# A fitted model's guesses for real and hypothetical materials (not simulated directly)

compound, space group, system, theory, remark, result
glassy ZnO-In2O3-HfO2-Ga2O3 (molar ratio 49.4:20.9:24.1:5.7), -, -, ML-DFT-r2SCAN, a learned potential made the glass, static dielectric constant 16
amorphous P33Se67, -, -, ML-r²SCAN+D3, a learned potential made the glass, formation energy per atom (ΔEf) 0.0 eV per atom
Ba4Zn6InGaPt8, "P4/mmm, #123", -, ML-DFT-r2SCAN, -, ωp 3.7 eV
glassy In2O3-Ga2O3-WO3 (molar ratio 52.1:18.8:29.1), -, -, ML-r²SCAN+rVV10, a learned potential made the glass, formation energy per atom (E_form) -1.9 eV per atom
1L Bi2Se3 supported on Pd(111), -, -, ML-r²SCAN+rVV10 with HSE06 band edges, this method failed a lab check, electron Schottky barrier -0.5 eV
DyCo(CN)6, "C2, #5", -, "an ML model of a calculation of effective masses (r²SCAN on HSE06's structure, without spin-orbit coupling)", -, average effective mass of holes 5 mₑ
MgNb3N4, "Pm-3m, #221", (211) surface plane, ML-DFT-r2SCAN, -, γ_surf 1.8 J m-2
glassy Ta2O5-TiO2-ZrO2-GeO2 (molar ratio 42.9:30:17.1:10), -, -, ML-DFT-r2SCAN, a learned potential made the glass, static dielectric constant 20
Co4NiPt3, I4/mmm, -, ML-DFT-r2SCAN, -, formation energy per atom -0.1 eV per atom
Ni3SrZn2W2O12, "R3m, #160", F_O center, ML-r²SCAN with HSE06 band edges, further charges may be stable, charge-state transition level (+1/0) referenced to the VBM 3.3 eV
tetragonal CoSn2(101) on a trigonal SnSe2(0001) substrate, -, -, ML-r²SCAN+rVV10 with HSE06 band edges, this method failed a lab check, electron Schottky barrier 0.2 eV
YF3, "P-1, #2", (1-10) surface plane, ML-r²SCAN+rVV10, -, γ_surf 0.8 J m-2